A fitted model's guesses (not first-principles results)

According to ML-r²SCAN, a (101)-oriented BaV2Sb2 surface [Pnma] has a work function Φ of 3.24 eV.
According to ML-r²SCAN, ordered ZnSe0.75S0.25 [P-4m2] has a high-frequency dielectric constant ε∞ (r2SCAN) of 6.14.
According to ML-HSE06 + SOC, GaSb0.4375As0.5625/Al0.75In0.25As, (001) orientation, at the in-plane lattice constant of InP (remark: this method failed a lab check) has a conduction-band edge of the second layer above that of the first layer of 0.37 eV.
At the ML-r²SCAN level, a crystalline PtW gate electrode on a-Al2O3 (remark: a learned potential made the glass) shows an unrelaxed work of adhesion of 2.37 J/m^2.
At the ML-r2SCAN+rVV10 with HSE06 band edges level, a molybdenum ditelluride (001) [P2_1/m] contact to tetracalcium trialuminate (100) [I-43m], coincidence cell 2 (remark: this method failed a lab check) shows a Schottky barrier Φn of 3.45 eV.
At the ML-r2SCAN with HSE06 band edges level, a missing silicon atom (V(Si)) in SrAg2SiS4 [I-42m] (in the growth that favours it most) (remark: further charges may be stable) shows a defect formation energy at mid-gap of 1.11 eV.
At the ML-r2SCAN+rVV10 level, Fm-3m Cu(111) on Pnma YCrO3(001) (remark: this method failed a lab check) shows an interface separation energy of 1.51 J/m^2.
At the ML-r²SCAN level, Cu3PdGa [Pmmn] shows a G of 41.7 GPa.
At the ML-r2SCAN with hybrid band edges level, a-BNdO3/gallium nitride (remark: a learned potential made the glass; this method failed a lab check; 4f levels left out) shows a conduction-band offset ΔEc (insulator relative to the semiconductor) of 2.55 eV.
At the ML-r²SCAN level, a (310)-oriented Si4Pt5 surface [I4/mmm] shows a work function Φ of 4.90 eV.
At the ML-r²SCAN level, CaLa3N4 [Pm-3m] shows a B0 of 119 GPa.
According to ML-r2SCAN+rVV10, Pu2H11C12Cl5 [Ima2] has an electron effective mass of 26.3 m₀.
At the ML-r²SCAN level, PbGe(PO4)2 [C2/c] shows an electron effective mass of 0.78 m₀.
According to ML-r²SCAN, a pair of Fe_Rh and Rh_Fe antisite defects in YFeRhSi2 [P4/nmm] (charge: 0) has a formation energy of a close antisite pair of 0.28 eV.
At the ML model of a dielectric-dependent hybrid + SOC level, KTaO3/KTa0.75Sb0.25O3 on KTaO3(001) (remark: this method failed a lab check) shows a conduction-band edge of the second layer above that of the first layer of 0.17 eV.
At the ML-r2SCAN+rVV10 with HSE06 band edges level, a scandium monosilicide (010) [Cmcm] contact to zirconium molybdate (001) [C2/c] (remark: this method failed a lab check) shows a Schottky barrier Φn of 0.46 eV.
At the ML-r²SCAN level, ringwoodite (Mg2SiO4) shows a lattice contribution to the thermal conductivity at 300 K (directional average, single isotope per element, r2SCAN + BTE) of 35 W m-1 K-1.
According to ML-r²SCAN, a neutral missing sulfur atom (V(S)) in Na2MgAl2Zn6S11 [P-1] (S-rich) has a formation energy of 3.59 eV.
At the ML-r2SCAN+rVV10 with HSE06 band edges level, the interface between iridium(111) and yttrium oxide (110) shows a Schottky barrier Φn of 2.86 eV.
At the ML-r²SCAN level, Cu2BaGeS4 [I-42m] shows a hole effective mass mp* of 0.91 m₀.
At the ML-r²SCAN level, a WMg gate electrode on a-ZrO2 (remark: a learned potential made the glass) shows an unrelaxed work of adhesion of 2.18 J/m^2.
According to ML-r2SCAN+rVV10, non-crystalline ZnO–SiO2–In2O3–Al2O3 (58.8 mol% ZnO, 28.2 mol% SiO2, 7.9 mol% In2O3, 5.1 mol% Al2O3) (remark: a learned potential made the glass) has a density ρ of 4.62 g/cm^3.
According to ML-HSE, a (001)-oriented Ta8Ga4O25 surface [C2] (from the bulk band edges) has an IP of 6.43 eV.
At the ML-r2SCAN+rVV10 level, (HfO2)0.78(La2O3)0.13(SiO2)0.09 glass (remark: a learned potential made the glass) shows a density ρ of 8.11 g/cm^3.
According to ML-r2SCAN+U, a (112)-oriented Ba3WO6 surface [I4_1/a] (from the bulk band edges) has an IP of 5.09 eV.
According to ML-RPBE, a (103)-oriented LaGd2Ge2 surface [I4/mmm] has a ΔE_ads(CH3) at the RPBE level of 0.19 eV.
At the ML-r²SCAN level, Rh2CuGe [Fm-3m] shows a plasma energy ħω_p of 5.21 eV.
According to ML-HSE, AlO(OH) [Pnma] has an estimated energy gap of 7.97 eV.
At the ML-r2SCAN+rVV10 level, CsScCl2F2 [P4/mmm] shows a hole effective mass mp* of 1.94 m₀.
At the ML-r²SCAN level, H solute in Ag at 550 K shows a Gibbs free energy of grain boundary segregation of 0.00 eV.
According to ML-r²SCAN, Y in dilute solid solution in In [I4/mmm] has an E_sol relative to the pure solute element of -1.50 eV.
According to ML-r²SCAN, the Ti3Sb/zinc oxide (0001) metal-semiconductor junction has an interfacial energy of -4.41 J/m^2.